Estimated by a model fitted to DFT

Compound; Symmetry; Case; Functional; Remark; Result
wurtzite ZnO; -; C substituting for O and Al at a site normally held by Zn side by side; estimated HSE06; -; equilibrium binding energy at mid-gap -0.04 eV
alpha-Al2O3; R-3c; Fe on Al's site next to Mn on Al's site; ML-estimated HSE06; shallow levels aren't counted; position of the +3/+2 level above the VBM 0.07 eV
3C-SiC; -; W in interstitial configuration with charge +6; ML-r2SCAN; -; activation energy for migration 3.7 eV
α-quartz SiO2; -; Zr occupying one Si site directly beside Ag on the Si sublattice; surrogate HSE06; shallow levels aren't counted; transition level above valence band (-2/-3) 4.44 eV
cubic Sc2O3; Ia-3; C substituting for Sc paired with a missing Sc atom; surrogate HSE06; shallow levels aren't counted; -2/-4 level relative to the VBM 4.98 eV
Al1 N1; -; pair made of a magnesium-for-aluminum substitution and an interstitial vanadium atom; ML-estimated HSE06 hybrid DFT; shallow levels aren't counted; (+1/0) CTL above the VBM 3.33 eV
β-Ga2O3; C2/m; In substituting for Ga in the first coordination shell of one Nb atom in place of a host Ga atom; ML-HSE06; -; fixed-charge binding energy for In_Ga(0) + Nb_Ga(+1) → In_Ga–Nb_Ga(+1) 0.03 eV
diamond-cubic germanium; Fd-3m; defect pair of O in an interstitial position and vanadium on a lattice site; ML-predicted hybrid DFT (HSE06); shallow levels aren't counted; transition level (−1/+1) above E_v 0.47 eV
Si; Fd-3m; Au migration by the interstitial mechanism, diamond-cubic, charge 0; ML-r2SCAN; -; migration barrier 0.31 eV
monoclinic ZrO2; P21/c; Li_Zr-V_Zr complex; ML-HSE06; shallow levels aren't counted; transition level above valence band (-3/-5) 2.43 eV
ZB GaAs; -; Ag on Ga's site next to Be on Ga's site; ML-estimated HSE06; -; binding energy of the complex formed via Ag_Ga(0) + Be_Ga(-1) → Ag_Ga–Be_Ga(-1) 0.06 eV
bixbyite Y2O3; -; Si_Y substitutional defect directly beside In occupying one Y site; surrogate HSE06; -; binding energy associated with In_Y(-2) + Si_Y(-1) → In_Y–Si_Y(-3) 0.27 eV
ZnTe; F-43m; S_Te + V_Te complex in the 0 charge state, zinc-blende; estimated r2SCAN; -; migration barrier 1.93 eV
polar orthorhombic HfO2; -; S_O-W_Hf complex; ML-estimated HSE06; -; fixed-charge binding energy for S_O(-1) + W_Hf(-4) → S_O–W_Hf(-5) 1.23 eV
β-Si3N4; -; Hf-on-Si substitution and P at a site normally held by N on neighbouring sites; surrogate HSE06; -; binding energy (positive if they attract) (between neutral defects) -0.22 eV
zinc-blende ZnSe; -; B_Zn substitution paired with Sn in place of one Zn atom; ML-predicted HSE06; -; complex binding energy for total charge +1 0.47 eV
In2O3; -; vacancy-assisted K on In sites (with V_In) in charge state -5, bixbyite; ML-predicted r2SCAN; -; energy barrier for diffusion (excluding formation) 2.26 eV
rutile SnO2; P42/mnm; interstitial O in the first coordination shell of one C atom in place of a host O atom; ML-predicted HSE06; shallow levels aren't counted; energy of the +5/+4 transition above the valence band top 0.23 eV
bulk 2H-MoS2; -; Ge on Mo's site next to Y on Mo's site; ML-estimated HSE06; shallow levels aren't counted; thermodynamic -2/-3 level above the valence band 1.06 eV
CuAu-type InGaAs2; -; substitutional O on the As sublattice next to an In_i interstitial, an ordered alloy; estimated HSE06; -; binding energy (positive if they attract) (between neutral defects) 0.89 eV
Cu2O; Pn-3m; interstitially diffusing Bi in charge state +5, cuprite; ML-predicted r2SCAN; -; migration barrier 1.45 eV
Hf0.5Zr0.5O2 in hafnia's polar orthorhombic form, with Hf and Zr in alternate (001) planes; -; Fe in place of one Hf atom paired with a N_O substitution; estimated HSE06; -; fixed-charge binding energy (q = +3) 2.02 eV
CaF2; Fm-3m; Ge_Ca–V_Ca complex carrying total charge -2, fluorite-type; estimated HSE06; -; migration energy 1.72 eV
LaAlO3; -; B_i with charge -1, rhombohedral; ML-HSE06; -; kinetic barrier to long-range diffusion 1.83 eV
MgO; -; interstitial Ge atoms in charge state +4, rock-salt; ML-estimated HSE06; -; kinetic barrier to long-range diffusion 2.64 eV
hexagonal GaN; -; complex of C on the N sublattice and the F interstitial at nearest-neighbour separation; ML-predicted HSE06; -; binding energy of the pair in charge state +2 2.68 eV
anatase TiO2; I41/amd; Mg on the Ti sublattice as a nearest neighbour of Ca at a site normally held by Ti; ML-predicted HSE06; -; Fermi-level-dependent binding energy at mid-gap -0.43 eV
hafnon (HfSiO4); -; silicon substituting for hafnium beside copper substituting for hafnium; estimated HSE06; -; energy lowering upon pairing, Cu_Hf(0) + Si_Hf(0) → Cu_Hf–Si_Hf(0) 1.04 eV
InGaZnO4; P2/m; Lu-on-Zn substitution and Nb occupying one Zn site side by side, an ordered alloy; surrogate HSE06; shallow levels aren't counted; +4/+3 transition level relative to the CBM (downward) 1.07 eV